AuCu2NaS4 (No. 65) by ML-DFT-r2SCAN → estimated E_gap 0.00 eV